Surrogate-model predictions for materials that may not exist (not calculations):

When rhombohedral ErOF is calculated with ML-r²SCAN, the total IR intensity is 1496 km/mol.

We ran ML-r2SCAN+rVV10 and r2SCAN on K<sub>2</sub>Ga<sub>4</sub>O<sub>7</sub> (P2<sub>1</sub>/c) and found that its total IR intensity is 6447 km/mol.

We ran ML-r²SCAN on ZnBe3Se3S (Pmn21) and found that its total IR intensity is 3421 km/mol.

We ran ML-r²SCAN on CaGa<sub>6</sub>O<sub>10</sub> (P2<sub>1</sub>/c) and found that its total IR intensity is 10799 km/mol.